Values estimated by a neural network for known or invented materials.

[ML-DFT-r2SCAN] Al2Si2O7 (C2/c), (010) surface: ionization potential = 7.7 eV
[ML-r²SCAN+U] Cu₂ScO₄ (#77): average electron effective mass = 1.8 m_0
[ML-r²SCAN+rVV10] Au₃TaSe₄ (#215): formation energy from the elements = -0.3 eV/atom
[ML-r²SCAN+rVV10 with HSE06 band edges] BeO(0001)A/GaAs(110) interface: VBM of BeO relative to GaAs = -4.1 eV
[ML-DFT-r2SCAN] La₃Fe₂B₂N₃ (#139), (112) face: work function φ = 2.4 eV
[ML-r²SCAN+rVV10] Mo₃Ge(100) on a Zn₂SnO₄(001) [spinel (100)] substrate (remark: this method failed a lab check): work of separation = 2.6 J m-2
[ML-r²SCAN+rVV10] amorphous In44Ge15Se41 (remark: a learned potential made the glass): Young's modulus (Y) = 39 GPa
[ML-GW (G₀W₀@r²SCAN)] Zn₉Be₆O₄N₇F (#1): estimated VBM–CBM gap = 3.4 eV
[ML-DFT-r2SCAN] LaPd6ThS8 (Imm2): incompressibility = 107 GPa
[ML-r²SCAN+rVV10] a-Sn₇Se₆₂S₃₁ (remark: a learned potential made the glass): material density = 3.7 g/cc
[ML-DFT-r2SCAN] Rh₄O₃(BO₃)₂ (#14), at 300 K: isotopically pure lattice thermal conductivity = 23 W/(m K)
[ML-r²SCAN+U] Sr₃InCrO₆ (#167): average electron effective mass = 0.4 m_0
[ML-r²SCAN+U] Ti₂Ni₆PbO₁₂ (#5): incompressibility = 166 GPa
[ML-DFT-r2SCAN] LaScSi₃ (#63): formation energy from the elements = -0.7 eV/atom
[ML-r²SCAN, quasi-harmonic to first order] ZrSc3H8Au3N9 (P63mc): average linear CTE at 300 K (r2SCAN) = 12 10⁻⁶/K
[ML-DFT-r2SCAN] VNbO5 (Pnma), (011) surface: ionization potential = 8.6 eV
[ML-r²SCAN+rVV10] LuMg(100) on a MgGeP₂(110) substrate (remark: this method failed a lab check): work of separation = 3.1 J m-2
[ML-r²SCAN+rVV10 with HSE06 band edges] 1L SnS contacted by Cu(110) (remark: this method failed a lab check): electron barrier height = 0.7 eV
[ML-r²SCAN+U] Na₄CrO₄ (#63): formation energy from the elements = -1.9 eV/atom
[an ML model of a learned potential] a-Si₂₁Te₇₁Se₈: mass density ρm = 4.7 g/cc
[ML-DFT-r2SCAN] amorphous SiO₂–HfO₂ dielectric stack incorporating a layer of Eu–Lu–O with cation fractions of 75% Eu and 25% Lu (remark: a learned potential made the glass; this method failed a lab check; the HfO2 is largely crystalline): threshold voltage shift = -0.38 V
[ML-r²SCAN+rVV10] AgMg2InTe4 (I-42m): Tr(κL)/3 of the isotopically pure material at 300 K (BTE, r2SCAN functional) = 2.6 W/(m K)
[ML-DFT-r2SCAN] H₁₄PbC₁₃SO₉ (#62), (100) face, from the bulk band edges: ionization potential = 6.1 eV
[ML-DFT-r2SCAN] vanadium disilicide (#139), vanadium–silicon anti-site defect pair, charge: 0: antisite pair formation energy (nearby sites) = 3.8 eV